Estimated by a model fitted to DFT

hexagonal NbN(10$\bar{1}$2)/monoclinic Ni$_3$Sn$_4$(001) junction by estimated r2SCAN+rVV10 -> interface separation energy 3.41 J m⁻²
fcc Cu(111)/MAX-phase Zr$_2$InN(0001) junction by estimated r2SCAN+rVV10 -> interface separation energy 3.96 J m⁻²
rhombohedral MgB$_9$N(0001)/cubic CdTe(111)B junction by estimated r2SCAN+rVV10 -> interface separation energy 0.76 J m⁻²
R3m CsGeI3(11-20) on I-42d AgGaS2(101) by estimated r2SCAN+rVV10 -> interface separation energy 0.31 J m⁻²
C15 YRh$_2$(100)/stannite Ag$_2$ZnSnS$_4$(103) junction by estimated r2SCAN+rVV10 (remark: this method failed a lab check: work of separation) -> interface separation energy 3.15 J m⁻²
Pmmn Cu3Ge(001) on R-3c Ga2O3(0001) by estimated r2SCAN+rVV10 (remark: this method failed a lab check: work of separation) -> interface separation energy 1.34 J m⁻²
Cu(001)/rock salt-type VC(110) by estimated r2SCAN+rVV10 (remark: this method has passed no lab check, and failed one on pairs that react) -> work of interfacial separation per unit area 3.77 J m⁻²
Cmcm HfTe5(010) on Fm-3m InTe(111) by estimated r2SCAN+rVV10 -> interface separation energy 0.33 J m⁻²
B20 PdGa(100)/body-centered tetragonal In(101) junction by estimated r2SCAN+rVV10 -> interface separation energy 1.68 J m⁻²
Cu(001)/SiO$_2$(100) (rutile type) by estimated r2SCAN+rVV10 (remark: this method failed a lab check: a work of adhesion's change between two substrates) -> work of interfacial separation per unit area 0.46 J m⁻²
fcc Rh(110)/rhombohedral Bi$_2$Te$_2$Se(0001) junction by estimated r2SCAN+rVV10 (remark: this method failed a lab check: work of separation) -> interface separation energy 1.87 J m⁻²
δ-Ni$_2$Si(001)/cubic TiIr$_3$(100) junction by estimated r2SCAN+rVV10 -> interface separation energy 4.91 J m⁻²
P63/mmc Co(10-11) on Pnma BaH2(001) by estimated r2SCAN+rVV10 (remark: this method failed a lab check: work of separation) -> interface separation energy 1.49 J m⁻²
fcc Pt(111)/tetragonal Cr$_5$B$_3$(101) junction by estimated r2SCAN+rVV10 -> interface separation energy 5.34 J m⁻²
tetragonal CoPt(100)/cubic LaRu$_2$(111) junction by estimated r2SCAN+rVV10 -> interface separation energy 3.6 J m⁻²
P4/mbm V3B2(100) on I4/mcm Zr2Si(211) by estimated r2SCAN+rVV10 -> interface separation energy 4.19 J m⁻²
P63mc GaN(11-20) on P41212 MgAs4(101) by estimated r2SCAN+rVV10 -> interface separation energy 1.02 J m⁻²
cubic HfRu(111)/orthorhombic Pt$_3$Ge$_2$(100) junction by estimated r2SCAN+rVV10 -> interface separation energy 4.28 J m⁻²
Fm-3m TaN(100) on Fddd TiGe2(010) by estimated r2SCAN+rVV10 -> interface separation energy 2.07 J m⁻²
cubic Nb$_3$Ge(111)/cubic Li$_2$S(111) junction by estimated r2SCAN+rVV10 (remark: this method failed a lab check: work of separation) -> interface separation energy 1.62 J m⁻²
cubic LaSn$_3$(100)/tetragonal TaP(001) junction by estimated r2SCAN+rVV10 -> interface separation energy 3.68 J m⁻²
hexagonal Sr(10$\bar{1}$1)/rhombohedral RbDyO$_2$(10$\bar{1}$4) junction by estimated r2SCAN+rVV10 (remark: this method failed a lab check: work of separation) -> interface separation energy 0.87 J m⁻²
Fm-3m Co2FeAl(100) on R-3m Ca2AsI(10-14) by estimated r2SCAN+rVV10 (remark: this method failed a lab check: work of separation) -> interface separation energy 1.63 J m⁻²
tetragonal FePt(101)/trigonal Li$_2$CeN$_2$(0001) junction by estimated r2SCAN+rVV10 (remark: this method failed a lab check: work of separation) -> interface separation energy 1.12 J m⁻²
hcp Lu(10$\bar{1}$0)/tetragonal CuAl$_2$(101) junction by estimated r2SCAN+rVV10 -> interface separation energy 3.11 J m⁻²
fcc Pd(100)/cuprite Cu$_2$O(111) junction by estimated r2SCAN+rVV10 (remark: this method failed a lab check: work of separation) -> interface separation energy 2.19 J m⁻²
TaN(10$\bar{1}$0) (P$\bar{6}$m2)/AlB2-type YSi$_2$(10$\bar{1}$0) junction by estimated r2SCAN+rVV10 -> interface separation energy 1.49 J m⁻²
WC-type MoP(10$\bar{1}$0)/orthorhombic Ba$_2$PdF$_6$(100) junction by estimated r2SCAN+rVV10 (remark: this method failed a lab check: work of separation) -> interface separation energy 0.77 J m⁻²
rhombohedral LiRhO$_2$(0001)/hexagonal Sc$_2$O$_2$S(0001) junction by estimated r2SCAN+rVV10 -> interface separation energy 0.78 J m⁻²
P4132 Mo3Al2C(100) on P213 PdGa(100) by estimated r2SCAN+rVV10 -> interface separation energy 3.17 J m⁻²
Fe(110)/lithium niobate-type LiTaO$_3$(11$\bar{2}$0) by estimated r2SCAN+rVV10 (remark: this method failed a lab check: a work of adhesion's change between two substrates) -> work of interfacial separation per unit area 1.76 J m⁻²
Aem2 Ta3S2(010) on I4/mmm Pa(110) by estimated r2SCAN+rVV10 -> interface separation energy 2.35 J m⁻²